- YCa2Sb9 (P4/mmm): ML-DFT-r2SCAN free-carrier plasma frequency 5.7 eV
- Bi2Tl2Ho5 (Cmce), (001) facet: ML-DFT-r2SCAN surface energy σ 1.0 J/m2
- tetragonal Ba4Sb2O (001)/hexagonal BeO (10-10), fit 2: ML-r2SCAN+rVV10 with HSE06 band edges valence band step from BeO to Ba4Sb2O 4.5 eV
- Nb3As2Se (P-3m1), (10-12) facet: ML-r2SCAN+rVV10 vacuum work function 4.1 eV
- hexagonal YGa2 (10-11)/trigonal MgI2 (0001) interface, fit 2: ML-r2SCAN+rVV10 with HSE06 band edges (remark: this method failed a lab check) ΦBn 0.9 eV
- monolayer WSi2N4 on NiSi2(111): ML-r2SCAN+rVV10 with HSE06 band edges (remark: this method failed a lab check) ΦBn 1.5 eV
- S23Sb46Si31 glass: ML-r2SCAN with HSE06's shift (remark: a learned potential made the glass; this method failed a lab check) estimated optical band gap Eg from the Tauc plot 0.6 eV
- In0.3125Al0.6875As0.3125P0.6875/Si0.9375Ge0.0625 on Ge(001): ML-HSE06+SOC (remark: this method failed a lab check) conduction band step from In0.3125Al0.6875As0.3125P0.6875 to Si0.9375Ge0.0625 -0.6 eV
- Au2Rh2Y5 (P2_1): ML-DFT-r2SCAN shear elastic modulus 22 GPa
- Ra2HgF6 (Immm), (011) facet: ML-r2SCAN+rVV10 E_vac − E_VBM 7.1 eV
- W8ZnAl2 (P31m): ML-DFT-r2SCAN E_form 0.0 eV atom⁻¹
- SiO2 (101) (α-cristobalite structure)/TiAl (101) interface: ML-r2SCAN+rVV10 with HSE06 band edges ΦBn 3.3 eV